Surrogate-model predictions

crystal, space group, case, functional, remark, result
cubic scandium(III) oxide, No. 206, defect pair of As incorporated on the Sc sublattice and Nb incorporated on the Sc sublattice, ML-estimated HSE06, -, binding energy (positive if they attract) (As_Sc(-2) + Nb_Sc(+1) → As_Sc–Nb_Sc(-1)) 1.28 eV
2H-WS2, P63/mmc, Nb on W's site next to interstitial O, estimated HSE06, -, binding energy (positive if they attract) (Fermi level at mid-gap) 0.21 eV
lanthanum(III) oxide (La2O3), No. 164, "O-vacancy-assisted migration of O-site Se, hexagonal, +2 charge state", ML-predicted r2SCAN, -, migration barrier 1.16 eV
wolfram (W), No. 229, "W-vacancy-assisted migration of W-site N, bcc", surrogate r2SCAN, -, migration barrier 1.9 eV
zirconium oxide (ZrO2), No. 137, "diffusion of interstitial Al, tetragonal, +3 charge state", surrogate r2SCAN, -, migration barrier 2.11 eV
diamond cubic elemental silicon, -, defect pair of a Zn substitutional and Mn in an interstitial position, ML-HSE06, -, binding energy (positive if they attract) (Zn_Si(-1) + Mn_i(+2) → Zn_Si–Mn_i(+1)) 2.03 eV
wurtzite gallium mononitride, No. 186, defect pair of Mn incorporated on the Ga sublattice and Y incorporated on the Ga sublattice, surrogate HSE06, -, binding energy (positive if they attract) (Mn_Ga(0) + Y_Ga(0) → Mn_Ga–Y_Ga(0)) 0.24 eV
diamond-cubic germanium, -, defect pair of a Bi substitutional and Be in an interstitial position, ML-HSE06, -, binding energy (positive if they attract) (Bi_Ge(+1) + Be_i(0) → Bi_Ge–Be_i(+1)) 0.44 eV
hafnium dioxide (HfO2), No. 29, "diffusion of interstitial Pd, polar orthorhombic, +1 charge state", surrogate HSE06, -, migration barrier 1.76 eV
BN, F-43m, Be on B's site next to interstitial Cr, ML-predicted HSE06, shallow levels aren't counted, transition level below conduction band (+1/0) 2.58 eV
α-quartz silicon(IV) oxide, No. 154, defect pair of Y incorporated on the Si sublattice and Cu in an interstitial position, surrogate HSE06, -, binding energy (positive if they attract) (between neutral defects) 6.18 eV
4H-carborundum, No. 186, defect pair of As incorporated on the Si sublattice and Ga incorporated on the C sublattice, ML-HSE06, -, binding energy (positive if they attract) (As_Si(+1) + Ga_C(+1) → As_Si–Ga_C(+2)) 0.16 eV
α-tin(II) oxide, No. 129, defect pair of In incorporated on the Sn sublattice and Ti incorporated on the Sn sublattice, surrogate HSE06, -, binding energy (positive if they attract) (In_Sn(-1) + Ti_Sn(0) + h⁺ → In_Sn–Ti_Sn(0)) 0.07 eV
monoclinic gallia, -, defect pair of C incorporated on the O sublattice and a Ga vacancy, surrogate HSE06, -, binding energy (positive if they attract) (between neutral defects) 5.95 eV
indium gallium zinc oxide (InGaZnO4), No. 10, "defect pair of Ag incorporated on the Zn sublattice and N incorporated on the O sublattice, alloy in an ordered configuration", ML-estimated HSE06, shallow levels aren't counted, transition level above valence band (-1/-2) 2.71 eV
2H-aluminium nitride, -, defect pair of C incorporated on the Al sublattice and a N vacancy, surrogate HSE06, -, binding energy (positive if they attract) (C_Al(-1) + v_N(+1) → C_Al–v_N(0)) 3.28 eV
α-Al2O3, R-3c, La on Al's site next to Ta on Al's site, ML-HSE06, -, binding energy (positive if they attract) (between neutral defects) 0.47 eV
bixbyite indium sesquioxide, -, defect pair of S incorporated on the O sublattice and Sn incorporated on the In sublattice, ML-HSE06, -, binding energy (positive if they attract) (S_O(+4) + Sn_In(+1) → S_O–Sn_In(+5)) -1.43 eV
anatase titanium(IV) oxide, -, defect pair of P incorporated on the Ti sublattice and Ta incorporated on the Ti sublattice, surrogate HSE06, shallow levels aren't counted, transition level above valence band (+2/0) 3.56 eV
rhombohedral perovskite lanthanum aluminum oxide, -, defect pair of As incorporated on the O sublattice and Sn incorporated on the La sublattice, ML-estimated HSE06, -, binding energy (positive if they attract) (Fermi level at mid-gap) 1.31 eV
rutile SnO2, P42/mnm, Ge on Sn's site next to Te on O's site, estimated HSE06, shallow levels aren't counted, transition level below conduction band (+6/+4) 2.46 eV
diamond (carbon), -, defect pair of a lattice vacancy and Li in an interstitial position, estimated HSE06, -, binding energy (positive if they attract) (v_C(-2) + Li_i(0) → v_C–Li_i(-2)) 6.71 eV
zinc telluride (ZnTe), No. 216, "Te-vacancy-assisted migration of Te-site O, zinc-blende, +2 charge state", estimated r2SCAN, -, migration barrier 1.53 eV
zirconium(IV) silicate (ZrSiO4), No. 141, defect pair of N incorporated on the O sublattice and N incorporated on the O sublattice, ML-estimated HSE06, -, binding energy (positive if they attract) (N_O(0) + N_O(+1) → N_O–N_O(+1)) 2.34 eV
zinc-blende indium monophosphide, No. 216, defect pair of Sn incorporated on the In sublattice and Cu in an interstitial position, ML-HSE06, -, binding energy (positive if they attract) (Sn_In(+1) + Cu_i(+1) + e⁻ → Sn_In–Cu_i(+1)) -0.29 eV
zinc-blende CdTe, F-43m, interstitial N next to interstitial O, estimated HSE06, -, binding energy (positive if they attract) (N_i(0) + O_i(0) → N_i–O_i(0)) 0.47 eV
germanium oxide (GeO2), No. 152, "diffusion of interstitial Se, α-quartz, +4 charge state", estimated r2SCAN, -, migration barrier 1.33 eV